Approximate values: calculated results with some random noise added.

The predicted segregation energy with respect to a bulk site for C for Si in plane 4 (site 1, with 4 Si as neighbours) at a contact of amorphous Ti0.50Si0.50 on Si, wide sample 5, using approximate HSE06 + SOC, is -0.25 eV.
The approximate HSE06 data give the max. ETS over solute jumps for diffusion of the N(C)-Va(C) complex in 3C-SiC (F4̄3m, #216, q=+1) as 3.5 eV.
For interstitial aluminum diffusion in rhombohedral TaLiO₃ (R3c, #161, q=+3), we find the approximate r2SCAN upper bound for the barrier height of long-range 3-D migration to be about 2.8 eV.
Our approximate r2SCAN (VASP, on a learned potential's structure, mesh ang: 32) estimate of the segregation energy per defect for a Σ9(221) grain boundary in Ir with substitutional Cl at both the loose and tight sites is about -3.22 eV.
For O on C's site next to Ti on Si's site in 4H-SiC (P63mc), we find the approximate HSE06 acceptor ionization energy (0/-) to be 2.9 eV.
System: the titanium-vacancy pair (TiHf–VO) in baddeleyite-type HfO₂; functional: approximate HSE06; complex binding energy for EF at the CBM (energy cost of separating the pair): about 0.03 eV.
The n-SBH change for the antimony dopant replacing silicon at site 1 of atomic plane 2 (coordinated by 4 Si) at the interface between silicon and amorphous Ti₀.₆₂Si₀.₃₈, sample 2, according to approximate r2SCAN (VASP, relaxed), is about -0.12 eV.
The predicted metastable donor ionization energy (+/0) for carbon substituting for lanthanum (CLa) in hexagonal La₂O₃ (P3̄m1, #164) (remark: C_La can rearrange into a lower defect), using approximate HSE06, is 0.20 eV.
Note on Be on Al's site next to a vacancy of Al in zinc-blende AlAs (F-43m) (remark: the host may rearrange around Be_Al–v_Al(0); Be_Al–v_Al can rearrange into a lower defect; v_Al can rearrange into a lower defect): complex binding energy for neutral defects (energy cost of separating the pair) with approximate HSE06 is about 1.06 eV.
For the interfacial segregation energy relative to bulk GaAs for the In₀.₂₅Ga₀.₇₅As/GaAs(001) heterojunction with an interfacial H interstitial (1.56·10¹⁴ at./cm²), the approximate r2SCAN value is about -0.1 eV.
Within the approximate r2SCAN (VASP, relaxed) approximation, the n-SBH change for the As dopant occupying void site 3, surrounded by 4 Ti and 4 Si atoms, in the film of amorphous-Ti₀.₅₀Si₀.₅₀-on-Si contact sample 17 takes the value about 0.2 eV.
The approximate HSE06 + SOC data give the n-SBH change for B substituting for Si in atomic plane 2 of the interface between amorphous Ti₀.₃₃(Si,Ge)0.67 and Si₀.₅Ge₀.₅ (site 1, coordinated by 2 Ge and 2 Si, sample 2) as 0.3 eV.
The short answer is that the approximate r2SCAN ΔG_seg at grain boundaries for Os solute in Ta at 700 K is -0.15 eV.
The table lists the approximate HSE06 + SOC barrier height for electrons going from GaP to AlAs₀.₁₂₅P₀.₈₇₅ for GaP/AlAs0.125P0.875 on GaP(001) as -0.5 eV.
Method: approximate r2SCAN+rVV10 with HSE06 band edges; property: n-SBH; structure: arsenene monolayer/Mg(101̄0) (remark: this method failed a lab check: a barrier's change between two contacts, against spectra); value: about 0.4 eV.
The approximate r2SCAN result for the acceptor ionization energy (0/-) of the lanthanum-yttrium pair (LaAl–YAl) in sapphire (Al₂O₃) is 7.7 eV.
With exchange and correlation described by approximate r2SCAN, the segregation energy relative to bulk germanium for lead occupying the germanium site at the interface of GaAs grown on (001)-oriented germanium (1.55·10¹⁴ at./cm²) is -0.22 eV.
For the migration barrier within the (1 0 0) plane for interstitial nickel diffusion in monoclinic ZrO₂ (P2₁/c, #14, q=+2) (remark: At the highest saddle the closed shell isn't the lowest electronic state; If the spin changes on the way, to 2 unpaired electrons, the barrier in r2SCAN could be as low as 3.06 eV; If the spin changes on the way, to 2 unpaired electrons, the barrier in HSE06 could be as low as 2.79 eV), the approximate HSE06 value is about 3.9 eV.
